ML estimates (not simulated directly)

Crystal; Space group; Case; Method; Remark; Transition level above valence band (0/-1) [eV]
Li3NbZn6SeS9; P2; Nb vacancy; ML-DD-RSH-CAM; further charges may be stable; 1.91
Lu2WO6; No. 19; H_i; ML-DD-RSH-CAM; further charges may be stable; 5.61
6H-Ba4Ta2O9; No. 176; Ag_Ta; ML-HSE06; further charges may be stable; 1.47
CdSiP2; Pna21; P vacancy; ML-r²SCAN with HSE06 band edges; further charges may be stable; 1.06
Cu2MgSiTeSe3; Cm; Ga on Si's site; ML-r²SCAN with HSE06 band edges; further charges may be stable; 0.07
SrAc2Si3O10; No. 2; Hf_Ac; ML-HSE06; further charges may be stable; 6.25
Bi4B6O15; No. 146; V_B; ML-HSE06; further charges may be stable; 1.55
ordered MgTe0.5Se0.5; No. 8; Cl_Te; ML-r²SCAN+rVV10 with HSE06 band edges; further charges may be stable; 2.93
Ge6Te3SO2; No. 60; Ga_Ge; ML-HSE06; further charges may be stable; 0.15
CuAlSnSe4; No. 82; C_Se; ML-HSE06; further charges may be stable; 0.88
BaAgScS3; Cmcm; Ag on Ba's site; ML-HSE06; further charges may be stable; 0.00
Cs3NaSr4Tb4Se12; No. 4; Sb_Sr; ML-DD-RSH-CAM; "further charges may be stable; 4f levels left out"; 2.34
CsInMo2O8; No. 164; Mg_In; ML-r²SCAN with HSE06 band edges; further charges may be stable; 1.46
tilasite (CaMg(AsO4)F); -; Li_Mg; ML-HSE06; further charges may be stable; 0.98
Pb2B2O5; P1; B on Pb's site; ML-DD-RSH-CAM; further charges may be stable; 4.30
Nb2Ru2GaSb; I-42d; Nb vacancy; ML-r²SCAN with HSE06 band edges; further charges may be stable; 0.51
K3GeF7; No. 127; Pd_F; ML-r²SCAN with HSE06 band edges; further charges may be stable; 4.81
AgPS; No. 62; Br_S; ML-DD-RSH-CAM; further charges may be stable; 0.65
La2O2S; P-3m1; V on La's site; ML-r²SCAN with HSE06 band edges; further charges may be stable; 2.95
indium monotelluride; No. 160; N_Te; ML-HSE06; further charges may be stable; 0.06
Ba3BeB2C8; No. 14; V_Ba; ML-r²SCAN with HSE06 band edges; further charges may be stable; 0.00
ordered ZnSe0.25S0.75; No. 31; N_S; ML-r²SCAN+rVV10 with HSE06 band edges; further charges may be stable; 0.27
InGaAs2; P-4m2; Zn on Ga's site; ML-HSE06; further charges may be stable; 0.00
Rh2O3; R-3c; Nb on O's site; ML-r²SCAN with HSE06 band edges; further charges may be stable; 1.76
Ba2ZnSbN; No. 11; Ba_N; ML-r²SCAN with HSE06 band edges; further charges may be stable; 0.80
LaSiCrO5; P31; Nb on Si's site; ML-HSE06; further charges may be stable; 3.85
tin(IV) sulfide; No. 164; Al_Sn; ML-r²SCAN+rVV10 with HSE06 band edges; further charges may be stable; 0.68
Cu2MgSiTe3S; No. 8; N_Te; ML-r²SCAN+rVV10 with HSE06 band edges; further charges may be stable; 0.05
NaLuGa4S8; No. 70; V_Na; ML-DD-RSH-CAM; further charges may be stable; 0.62
indium orthoborate; No. 167; Be_B; ML-HSE06; further charges may be stable; 1.08
Ba3SbP; No. 65; O_P; ML-r²SCAN with HSE06 band edges; further charges may be stable; 0.93
antimony(III) telluride; No. 166; N_Te; ML-r²SCAN+rVV10 with HSE06 band edges; further charges may be stable; 0.00